Surrogate-model predictions (not first-principles results):

ML-r²SCAN run on Sr₃PdIrO₆ [C2/c, No. 15], (11-2) slab finished: surface formation energy = 1.04 J/m^2